Surrogate-model predictions

iron(110) deposited on Si-terminated cobalt monosilicide (111); ML-r2SCAN+rVV10 (remark: this method failed a lab check); work of separation: 4.1 J/m²
nickel(001) deposited on lead fluoride (111); ML-r2SCAN+rVV10 (remark: this method failed a lab check); work of separation: 1.0 J/m²
magnesium(0001) deposited on 4H-structured silicon carbide (112̄0); ML-r2SCAN+rVV10 (remark: this method failed a lab check); work of separation: 2.1 J/m²
titanium nitride (001) deposited on strontium molybdate (001); ML-r2SCAN+rVV10 (remark: this method failed a lab check); work of separation: 0.9 J/m²
Zn(0001) on LiAlO2(100) (γ-LiAlO2 structure); ML-r2SCAN+rVV10 (remark: this method failed a lab check); work of separation: 0.4 J/m²
barium(110) deposited on TaN-terminated tungsten carbide-structured tantalum nitride (101̄1); ML-r2SCAN+rVV10 (remark: this method failed a lab check); work of separation: 1.7 J/m²
sodium(110) deposited on polar orthorhombic hafnia-structured zirconia(100); ML-r2SCAN+rVV10 (remark: this method failed a lab check); work of separation: 0.8 J/m²
gallium(010) deposited on lithium chloride (110); ML-r2SCAN+rVV10 (remark: this method failed a lab check); work of separation: 0.3 J/m²